Estimated by a model fitted to DFT

Q: What does ML-predicted r2SCAN+rVV10 give for Cd(0001) on a MgCO3(10−14) substrate (remark: this method failed a lab check: a work of adhesion's change between two substrates)?
A: The separation work is 0.36 J/m².

Task: estimate the ML-predicted r2SCAN+rVV10 result for F-43m BP(100) on P63/mmc SrAgP(0001).
Answer: ideal work of separation (W_sep) 1.33 J/m²

Task: estimate the ML-predicted r2SCAN+rVV10 result for Fm-3m Ir(100) on Pnma PtSi(011).
Answer: ideal work of separation (W_sep) 4.43 J/m²

Q: What does ML-predicted r2SCAN+rVV10 give for a CoPt(100)/TaRu(110) junction?
A: The ideal work of separation (W_sep) is 5.06 J/m².

Q: What does ML-predicted r2SCAN+rVV10 give for TiAl(101) on a Ni2B(112) substrate (remark: this method has passed no lab check, and failed one on pairs that react)?
A: The separation work is 4.41 J/m².

Task: estimate the ML-predicted r2SCAN+rVV10 result for a BiO2(11-1)/Ga3PO7(11-20) junction.
Answer: ideal work of separation (W_sep) 1.55 J/m²

Task: estimate the ML-predicted r2SCAN+rVV10 result for an Ir4Si5(100)/Pb3O4(110) junction (remark: this method failed a lab check: work of separation).
Answer: ideal work of separation (W_sep) 2.5 J/m²

Q: What does ML-predicted r2SCAN+rVV10 give for a hexagonal YSi2(10-10)/Au(111) junction?
A: The ideal work of separation (W_sep) is 2.22 J/m².